Zn₂Ga₂O₅ (space group I4/mmm, #139), N atom occupying an O lattice site / ML-HSE06 (remark: further charges may be stable) / (+/0) thermodynamic transition level above the valence band edge: 0.31 eV
BaNiO3 (space group P63/mmc), interstitial H / ML-r2SCAN with HSE06 band edges (remark: further charges may be stable) / (+/0) thermodynamic transition level above the valence band edge: 2.26 eV
orthorhombic dicalcium germanide, Bi atom occupying a Ge lattice site / ML-HSE06 (remark: further charges may be stable) / (+/0) thermodynamic transition level above the valence band edge: 0.67 eV
MgTa2O6 (space group P42/mnm), W on Ta's site / ML-HSE06 (remark: further charges may be stable) / (+/0) thermodynamic transition level above the valence band edge: 3.12 eV
Li₂ZnSnS₄ (space group I-42m, #121), Sb atom occupying a Sn lattice site / ML-HSE06 (remark: further charges may be stable) / (+/0) thermodynamic transition level above the valence band edge: 1.90 eV
La₂MgTiO₆ (lanthanum magnesium titanate) (space group P2₁/c, #14), vanadium atom occupying a Mg lattice site / ML-r2SCAN with HSE06 band edges (remark: further charges may be stable) / (+/0) thermodynamic transition level above the valence band edge: 3.62 eV
BaAlO₂F (space group Cmcm, #63), Fe atom occupying an Al lattice site / ML-DD-RSH-CAM (remark: further charges may be stable) / (+/0) thermodynamic transition level above the valence band edge: 1.96 eV
ErCuS₂ (space group Pnma, #62), Tm atom occupying a Cu lattice site / ML-HSE06 (remark: further charges may be stable; 4f levels left out) / (+/0) thermodynamic transition level above the valence band edge: 2.39 eV
TlAgTe (space group Pnma, #62), Sr atom occupying an Ag lattice site / ML-r2SCAN+rVV10 with HSE06 band edges (remark: further charges may be stable) / (+/0) thermodynamic transition level above the valence band edge: 1.08 eV
PbCl2-type calcium difluoride, interstitial F / ML-r2SCAN with HSE06 band edges (remark: further charges may be stable) / (+/0) thermodynamic transition level above the valence band edge: 1.08 eV
β-diindium trisulfide, Sn atom occupying an In lattice site / ML-r2SCAN with HSE06 band edges (remark: further charges may be stable) / (+/0) thermodynamic transition level above the valence band edge: 1.78 eV
ZnPt₂O₃ (space group I-4m2, #119), vacant O site / ML-DD-RSH-CAM (remark: further charges may be stable) / (+/0) thermodynamic transition level above the valence band edge: 0.48 eV
CsU2O4F5 (space group Cmcm), interstitial F / ML-r2SCAN with HSE06 band edges (remark: further charges may be stable) / (+/0) thermodynamic transition level above the valence band edge: 1.18 eV
Zr3TiO8 (space group I-42m), F on O's site / ML-HSE06 (remark: further charges may be stable) / (+/0) thermodynamic transition level above the valence band edge: 4.20 eV
Ca₃Si₂As₄ (space group C2/c, #15), vacant As site / ML-DD-RSH-CAM (remark: further charges may be stable) / (+/0) thermodynamic transition level above the valence band edge: 1.48 eV
Mg₃BeS₄ (space group P-43m, #215), interstitial S / ML-HSE06 (remark: further charges may be stable) / (+/0) thermodynamic transition level above the valence band edge: 0.67 eV
Be₂Si₂As₃P (space group C2, #5), Al atom occupying a Be lattice site / ML-r2SCAN with HSE06 band edges (remark: further charges may be stable) / (+/0) thermodynamic transition level above the valence band edge: 1.54 eV
FrH (francium hydride) (space group Fm-3m, #225), interstitial Fr / ML-HSE06 (remark: further charges may be stable) / (+/0) thermodynamic transition level above the valence band edge: 2.96 eV
Li₂Ca₂Gd₂Si₃O₁₂ (space group P6₁22, #178), vacant Ca site / ML-HSE06 (remark: further charges may be stable) / (+/0) thermodynamic transition level above the valence band edge: 0.49 eV
WO3 (space group P-1), interstitial H / ML-r2SCAN with HSE06 band edges (remark: further charges may be stable) / (+/0) thermodynamic transition level above the valence band edge: 2.96 eV
Cu2WO4 (space group P-1), interstitial H / ML-DD-RSH-CAM (remark: further charges may be stable) / (+/0) thermodynamic transition level above the valence band edge: 1.81 eV
Mg₃Al₂Si₃O₁₂ (space group Ia-3d, #230), Mn atom occupying a Mg lattice site / ML-HSE06 (remark: further charges may be stable) / (+/0) thermodynamic transition level above the valence band edge: 1.68 eV
sphene (calcium titanosilicate) (space group C2/c, #15), Hg atom occupying a Ca lattice site / ML-r2SCAN with HSE06 band edges (remark: further charges may be stable) / (+/0) thermodynamic transition level above the valence band edge: 1.42 eV
Sr₂SiO₄ (distrontium silicate) (space group P2₁/c, #14), Fe atom occupying a Sr lattice site / ML-r2SCAN with HSE06 band edges (remark: further charges may be stable) / (+/0) thermodynamic transition level above the valence band edge: 2.09 eV